Estimated by a model fitted to DFT

According to ML-r²SCAN+rVV10, Pnma HfSi(210) on P63/mmc Ti(10-11) has a work of separation of 3.63 J/m².

At the ML-r²SCAN+rVV10 level, the CuAl2(110)/Nb3B2(111) interface shows a work of separation of 3.86 J/m².

At the ML-r²SCAN+rVV10 level, the Al(110)/trigonal GeO2(10-11) interface (remark: this method failed a lab check: work of separation) shows a work of separation of 1.8 J/m².

At the ML-r²SCAN+rVV10 level, the trigonal SiO2(01-11)/BaHI(001) interface shows a work of separation of 0.56 J/m².

According to ML-r²SCAN+rVV10, the hexagonal La(0001)/CaGe2O5(100) interface (remark: this method failed a lab check: work of separation) has a work of separation of 2.88 J/m².

At the ML-r²SCAN+rVV10 level, Cmcm ScSi(010) on Fm-3m Mg2Si(110) (remark: this method failed a lab check: work of separation) shows a work of separation of 1.4 J/m².

At the ML-r²SCAN+rVV10 level, P6/mmm LaZn5(10-10) on Immm Ti3B4(001) shows a work of separation of 2.92 J/m².

At the ML-r²SCAN+rVV10 level, Fm-3m PtSn2(110) on Pm-3m NdHg(111) shows a work of separation of 2.07 J/m².

At the ML-r²SCAN+rVV10 level, the Th(111)/Bi4Se3(0001) interface shows a work of separation of 2.11 J/m².

According to ML-r²SCAN+rVV10, the Ta5B6(010)/KBr(100) interface (remark: this method failed a lab check: work of separation) has a work of separation of 0.46 J/m².

At the ML-r²SCAN+rVV10 level, the FeNi3(111)/Sc2C(01-11) interface shows a work of separation of 3.28 J/m².

At the ML-r²SCAN+rVV10 level, the NbGa3(101)/Cr2AlC(0001) interface shows a work of separation of 4.31 J/m².